- amorphous Ti89Zn11 oxide: ML-r2SCAN meta-GGA (remark: a learned potential made the glass) static dielectric constant 31
- ZrSb in Pm-3m: ML-r2SCAN meta-GGA plasma frequency 5.2 eV
- Ir4Zr3Mg in Cmmm: ML-r2SCAN meta-GGA formation energy -0.8 eV/atom
- K4P21I in C2/c, interstitial I: ML-HSE06 hybrid DFT (remark: further charges may be stable) transition level above valence band (+1/0) 1.1 eV
- Bi2TeSe2 in R3m, interstitial Te, in the growth that favours it most: ML-r2SCAN+rVV10 with HSE06 band edges (remark: further charges may be stable) formation energy with Fermi level in mid gap 1.7 eV
- SnCdAg2SeS3 in Cm, aluminum-on-tin substitution (Al_Sn), growth conditions giving the lowest defect formation energy: ML-r2SCAN+rVV10 with HSE06 band edges (remark: further charges may be stable) formation energy with Fermi level in mid gap 0.6 eV
- Ni14Fe3Te12As2Se2 in I-42m: ML-r2SCAN meta-GGA plasma frequency 2.2 eV
- InxGa1−xP (x = 0.3125)/Zn0.1875Cd0.3125Mg0.5Se heterojunction, (001) orientation, at the in-plane lattice constant of InP: ML-HSE06+SOC (remark: this method failed a lab check) hole barrier from the first layer into the second 1.0 eV
- amorphous Ga82Zn14B4 oxide: ML-r2SCAN+rVV10 (remark: a learned potential made the glass) formation energy -2.0 eV/atom
- platinum(001) in contact with FeB-type titanium monosilicide (001): ML-r2SCAN+rVV10 (remark: this method failed a lab check) work of separation 4.9 J/m²
- BiIn3Cd2S8 in R-3m: ML-r2SCAN and HSE06 static dielectric constant 15
- CeHf3MgTi3Al9N18 in P-1: ML-r2SCAN, quasi-harmonic to first order mean linear thermal expansion at 300 K by r2SCAN 6 10⁻⁶/K
- Cd3In14Te10Se6S2 in P21/c: ML-r2SCAN and r2SCAN+rVV10 electronic permittivity 8
- PaLaO4 in R-3m, temperature: 300: ML-r2SCAN meta-GGA mean lattice thermal conductivity with one isotope of each element at 300 K by the Boltzmann equation in r2SCAN 9 W/(m K)
- TiPd3La2Si4 in C2: ML-r2SCAN meta-GGA estimated band gap 0.0 eV
- Ba2CdUO6 in R-3: ML-r2SCAN meta-GGA electronic permittivity by r2SCAN 4.4
- NaCeP4O12 in P21/c: ML-r2SCAN+U bulk modulus 51 GPa
- MgPd2Tl in P4/mmm: ML-r2SCAN meta-GGA phonon-limited resistivity at 300 K 10 μΩ cm
- ordered Zr0.75Ti0.25O2 in I-42m, hafnium-on-zirconium substitution (Hf_Zr), growth conditions giving the lowest defect formation energy: ML-r2SCAN with HSE06 band edges (remark: further charges may be stable) formation energy with Fermi level in mid gap 0.0 eV
- bismuth(0001) in contact with zirconia(001) (tetragonal zirconia type): ML-r2SCAN+rVV10 (remark: this method failed a lab check) work of separation 0.4 J/m²
- Ni4Pd15Ir in P4/mbm: ML-r2SCAN meta-GGA estimated band gap 0.0 eV
- YRb3H6 in C2/c: ML-r2SCAN+rVV10 hole mass 3.2 m_e
- MnSN4F in C2/c: ML-r2SCAN+U shear modulus 22 GPa
- MgAl2Se4(0001) covered by CaMg2Sb2(0001): ML-r2SCAN+rVV10 with HSE06 band edges valence offset (film less substrate) 1.9 eV
- (101)-oriented CdBaPF surface in P4/nmm, from the bulk band edges: ML-HSE06 hybrid DFT ionization energy 3.8 eV
- RuCaBa2O6 in Fm-3m, neutral vacant oxygen site (Va_O), O-rich conditions: ML-DFT (PBEsol) formation energy 1.6 eV
- lead(111) in contact with pseudobrookite-type tantalum(V) nitride (110): ML-r2SCAN+rVV10 with HSE06 band edges electron barrier 0.3 eV
- scandium monosilicide/N-terminated diamond(001) Schottky junction: ML-r2SCAN with HSE06 band edges (remark: this method failed a lab check) electron barrier 3.4 eV
- ordered Rb0.25Cs0.5Na0.25I in P2/m: ML-r2SCAN+rVV10 mean electron effective mass 0.4 m_e
- SrGa2(P2O7)2 in P-1: ML-r2SCAN meta-GGA electronic permittivity 2.7
- Zr2PdPt3Ga2 in P3m1: ML-r2SCAN meta-GGA formation energy -1.0 eV/atom
- t-ZrO2(100) covered by CaMg2Sb2(0001): ML-r2SCAN+rVV10 with HSE06 band edges valence offset (film less substrate) 4.3 eV